Estimates, from a fitted model

Columns: ML-estimated enthalpy of formation [eV per atom]; ML-estimated thermal conductivity [W/(m K)]; ML-estimated modulus of compression [GPa]
Na2FePtF9 -2.3 1.6 39.6
CrO6W -1.8 3.8 35.2
BiBaAsO$_5$ -2.0 1.5 51
monoclinic GaLi$_3$H$_6$ (#14) -0.22 2.9 23.1
Nd2AgS4 -1.8 1.2 71
tetragonal DyFO (#129) -4.2 4.8 140
Sn$_5$N$_3$ 0.09 13 58
Br$_3$Tl -0.58 0.43 12.7
orthorhombic MoSr$_2$O$_5$ (#62) -2.8 2.0 75
MgH$_8$Br$_2$O$_4$ -1.3 1.5 22.9
RbHW$_2$S$_2$Cl$_{10}$ -1.0 0.9 11.3
Ag$_{13.136}$Cu$_{3.284}$Ge$_4$ 0.03 44 100
Zn$_3$Cs$_8$Cl$_{14}$ -2.1 0.60 12.9
Co$_{0.9}$Rh$_{0.1}$Si$_2$ -0.36 51 183
cobalt trichloride -0.9 1.9 23.1
Sb$_3$Se$_4$ -0.25 0.9 29.8